| Formula | Space group | System | Functional | Result |
|---|---|---|---|---|
| Na10Np2Se5S5 | Imma | - | ML-DFT (r2SCAN) | bulk modulus 30.9 GPa |
| ScHfWO₆ | P4₂nm, #102 | (110) face, from the bulk band edges | ML-r2SCAN+U | ionization potential 6.00 eV |
| GaZn | P4/mmm, #123 | - | ML-DFT (r2SCAN) | predicted band gap 0.00 eV |
| Rb₄K₄Zn | I4/m, #87 | (410) face | ML-DFT (r2SCAN) | work function 2.12 eV |